Machine-learning estimates, not calculations

| Crystal | Space group | System | Theory | Remark | Result |
|---|---|---|---|---|---|
| monoclinic HfO2 | P21/c | nearest-neighbor pair of interstitial fluorine and tellurium substituting for oxygen | ML-HSE06 | shallow levels aren't counted | (+5/+3) level measured from the valence band maximum 1.11 eV |
| alpha-CaF₂ | - | complex of interstitial vanadium and oxygen on the fluorine site | surrogate DFT-HSE06 | - | E_bind for n-type limit, EF = Ec (energy released on pairing) -0.16 eV |